Machine-learning estimates, not calculations

ML-predicted HSE06 predicts that the Mg_B-Zn_B complex in cubic BAs (space group F-43m) (remark: shallow levels aren't counted) has a transition level above valence band (0/-2) of 0.64 eV.

ML-HSE06 predicts that a complex of Br on the O site and Y in place of one Hf atom in ferroelectric orthorhombic HfO2 has a binding energy of the -2 complex of 0.22 eV.

surrogate r2SCAN gives Ca on Ti moving with a neighbouring V_Ti in hcp Ti a migration barrier of 0.96 eV.

estimated HSE06 gives a Mn atom occupying a Hf site beside substitutional Al on the Si sublattice in hafnon, HfSiO4 (remark: shallow levels aren't counted) a thermodynamic charge transition level (-1/-2) from the valence band of 3.01 eV.

ML-HSE06 gives a Zr atom occupying a Ga site beside Se at an As site in zinc-blende GaAs a complex binding energy, Se_As(+1) + Zr_Ga(+1) + 2 e⁻ → Se_As–Zr_Ga(0) of 0.17 eV.

estimated HSE06 predicts that Ba replacing a Ge atom next to Ni replacing a Ge atom in quartz-type GeO2 has a binding energy for E_F pinned at the conduction band's bottom of -1.4 eV.

estimated HSE06 gives the Nb_Zr-Zn_Zr complex in monoclinic ZrO2 (remark: shallow levels aren't counted) a transition level above valence band (0/-1) of 1.03 eV.

surrogate HSE06 predicts that a Cr interstitial next to a Cu atom at an interstitial site in α-quartz SiO2 (space group P3221) (remark: shallow levels aren't counted) has a +4/+3 thermodynamic level below the CBM of 7.3 eV.

ML-HSE06 gives one Be atom in place of a host Ga atom in the first coordination shell of N at an interstitial site in wurtzite GaN (space group P63mc) (remark: shallow levels aren't counted) a ε(+1/0) referenced to the valence band edge of 1.03 eV.

ML-estimated r2SCAN gives germanium migration by the vacancy mechanism in CdTe (space group F-43m) (zinc-blende, on Cd's site, paired with a vacancy of Cd, charge -2) a migration energy of 1.58 eV.

estimated HSE06 gives a Se_S substitution next to an extra, interstitial F atom in bulk 2H-MoS2 a binding energy, neutral complex from neutral partners of -0.03 eV.

ML-estimated HSE06 gives the Fe_Si-Zn_Ge complex in zinc-blende SiGe (space group F-43m) (an ordered alloy) a binding energy associated with Fe_Si(+1) + Zn_Ge(-2) → Fe_Si–Zn_Ge(-1) of 0.95 eV.

ML-predicted HSE06 predicts that a single Nb atom replacing Ga in the first coordination shell of C at an interstitial site in monoclinic Ga2O3 (remark: shallow levels aren't counted) has an energy of the +1/0 transition above the valence band top of 3.46 eV.

ML-HSE06 predicts that a nearest-neighbor pair of a S atom occupying a Si site and a Be_C substitution in 3C-SiC has an energy gain upon Be_C(-1) + S_Si(+2) → Be_C–S_Si(+1) of 2.78 eV.

ML-estimated HSE06 predicts that the Nb_Ti-Li_i complex in rutile TiO2 (space group P42/mnm) (remark: shallow levels aren't counted) has a (+2/+1) level measured from the valence band maximum of 3.16 eV.

ML-estimated HSE06 predicts that a complex of a single Ti atom replacing Zn and substitutional Li on the Zn site at nearest-neighbour separation in ZnTe (space group F-43m) (remark: shallow levels aren't counted) has a thermodynamic charge transition level (+1/0) from the valence band of 0.71 eV.